Calculated results with some random noise added

HfO2 (space group Pca21), Ti on Hf's site next to interstitial H; approximate HSE06; trap level E$_t$ − E$_v$ (+/0): 3.04 eV